Approximate values from a learned model

According to ML-r2SCAN, the (21-1) surface of Sn2Pb4SbAsO13 (C2) has an E_vac − E_VBM of 6.2 eV.

According to ML-r²SCAN+rVV10 with HSE06 band edges, the P self-interstitial in chalcopyrite SnMgP2 (remark: further charges may be stable) has an acceptor level (0/−1) above E_v of 1.3 eV.

At the ML-r²SCAN+rVV10 with HSE06 band edges level, the IrTe2/ML WSSe (Se side down) contact (remark: this method failed a lab check) shows a Φ_Bn of 1.4 eV.

At the ML-r²SCAN+U level, Ag4CuFe10MnO20 (R32) shows an effective hole mass of 3 mₑ.